Compound; Space group; System; Functional; Ionization potential (IP) [eV]
TaLuON2; Pna2_1; (010) surface plane; ML-r2SCAN; 5.6
Sn3GeS8; P-4; (110) surface plane; ML-r2SCAN+rVV10; 6.2
barium copper tin selenide; P-42_1c; (001) surface plane; ML-r2SCAN; 4.9
AgAlSe2; I-42d; (101) surface; ML-r2SCAN; 5.8
ZrZnLa2O6; P2_1/c; (100) surface plane; ML-r2SCAN; 5.8
Zn2NaBr5; Imm2; (051) surface plane; ML-r2SCAN+rVV10; 7.0
tribasic barium phosphate; P2_1/c; (111) surface plane; ML-r2SCAN; 5.0
HgMgSrP2; P2_1/m; (001) surface plane; ML-r2SCAN; 4.3